Machine-learning estimates, not calculations

We ran estimated hybrid DFT (HSE06) on Br interstitial migration in WSe2 in P6_3/mmc, hexagonal (bulk 2H, q=-1) and found that its migration barrier is 1.28 eV. We ran ML-hybrid DFT (HSE06) on a complex of substitutional Al on the Zr site and Cu in an interstitial position in monoclinic ZrO2 in P2_1/c, monoclinic and found that its binding energy (neutral pair from neutral constituents, positive = bound) is 4.8 eV.